Estimates from a network trained on simulations for real and hypothetical materials (not calculations).

| crystal | space group | theory | result |
|---|---|---|---|
| Cd5Nd2S8 | No. 119 | ML-r²SCAN+rVV10 | mean linear thermal expansion at 300 K 5.6 ppm/K |
| K2O8RbV2Yb | No. 164 | ML-r²SCAN, quasi-harmonic to first order | mean linear thermal expansion at 300 K by r2SCAN 13.6 10⁻⁶/K |